Neural-network predictions for known or invented materials (not calculations).

Q: What does ML-r²SCAN give for KSe3O6Br [R-3] (300 K)?
A: The thermal diffusivity due to phonons is 0.49 mm²/s.

Task: estimate the ML-r2SCAN+rVV10 result for ordered AgAl0.5Ga0.5Te2 [I-42m] (300 K).
Answer: thermal diffusivity due to phonons 1.22 mm²/s

Q: What does ML-r2SCAN+rVV10 give for Ba4Sr2YSc3As8 [P2_1] (300 K)?
A: The thermal diffusivity due to phonons is 0.99 mm²/s.

Q: What does ML-r²SCAN give for K3LuGe2O7 [C2/m] (300 K)?
A: The thermal diffusivity due to phonons is 0.73 mm²/s.